Lab notebook, p. 12: NaYSe2 (R-3m), ML-estimated band gap = 3.33 eV
Lab notebook, p. 12: Cu2S1.61Se2.39SnZn, ML-estimated band gap = 1.24 eV
Lab notebook, p. 12: SmEuV2O8, ML-estimated band gap = 3.00 eV
Lab notebook, p. 12: La2Sn2Se7, ML-estimated band gap = 1.62 eV